# Predictions of a model fitted to DFT for possibly hypothetical materials

When Sb on O's site in Li3BO3 [P21/c] is calculated with ML-DFT-HSE06 (remark: further charges may be stable), the (0/−) acceptor level above the valence band is 4.0 eV.